Properties predicted by machine learning for possibly hypothetical materials (not simulated directly)

an ML model of a dielectric-dependent hybrid with spin–orbit coupling predicts that BiScO3/Sr0.5Pb0.5Zr0.25Ti0.75O3 on KTaO3(001) (remark: this method failed a lab check) has a barrier height for holes going from BiScO3 to Sr0.5Pb0.5Zr0.25Ti0.75O3 of -0.02 eV.
ML-r²SCAN+rVV10 gives the (310) face of PuCuCsSe3 (Cmcm, #63) an ionization potential (IP) of 4.29 eV.
ML-HSE06 hybrid DFT predicts that GeNbP3O12 (R3c, #161) has an estimated band gap of 4.75 eV.
ML-r2SCAN meta-GGA gives the (001) face of Ta2O3 (Pnma, #62) an E_vac − EF of 4.32 eV.